Calculated results with some random noise added

* monoclinic HfO₂ (space group P2₁/c, no. 14), pair made of W at the Hf position and S at the O position: approximate HSE06 (remark: a level of S_O–W_Hf may be missing) pairing energy for (S_O–W_Hf)⁴⁺ from S_O²⁺ + W_Hf²⁺ (energy released on pairing) -0.79 eV
* alpha-Al2O3 (space group R-3c), Ti on Al's site next to Zn on Al's site: approximate HSE06 pairing energy for (Ti_Al–Zn_Al)⁻ from Ti_Al⁰ + Zn_Al⁻ (energy released on pairing) -0.42 eV